Estimates, from a fitted model

Columns: ML-estimated formation enthalpy per atom [eV/atom]; ML-estimated Debye temperature [K]; ML-estimated thermal conductivity [W/(m K)]
Ru₀.₉₉Ir₀.₀₁Se₁.₉₆, -0.57, 402, 10
Lu5Mg8, -0.08, 252, 23
Hg₂Au, -0.06, 117, 47
CdIn2S2Br4, -0.96, 159, 0.9
Ti2SiO6, -3.22, 698, 5.2
La₁₃Gd₃O₂₄, -3.76, 363, 2.6
F7LiNi3, -2.40, 471, 3.9
CsPO₃, -2.58, 229, 1.5
YGe2, -0.66, 282, 14
Er₂Pt₃SnZn₂₄, -0.33, 291, 23
NaNO4, -0.73, 295, 1.8
Cd₃N₂, 0.25, 279, 6.5
Dy₂Zr₂O₇, -3.83, 517, 1.9
YKO₂, -3.09, 463, 6.6
NdBr4, -1.89, 145, 0.69
Fe₀.₉Ni₀.₁, -0.01, 421, 54
H₁₃C₇O₁₁, -0.70, 286, 2.7
BaCdF₄, -3.28, 275, 1.6
K₄EuI₆ [R3̄c], -1.74, 129, 0.76
Mo1.957Ta0.103S3, -0.85, 351, 4.0
Na3ZnH5, -0.24, 415, 2.5
FeTe₄, -0.09, 201, 1.2
In₂Pd, -0.48, 224, 90
Rb₆Ni₃Mo₂O₁₂, -1.82, 246, 1.5
NdB₅, -0.52, 713, 65
MoC₀.₀₂₈₂N₀.₉₁₁₈, -0.47, 633, 22
Zn2Si3O8, -2.74, 613, 4.5
Tm₆BiClO₁₀, -3.40, 330, 1.6
Ti₂Zr [Fd3̄m], -0.03, 287, 15
V₁₁Pt, -0.18, 409, 24
LaPd₂ [Fd3̄m], -0.85, 217, 21
TbOs₂, -0.27, 261, 10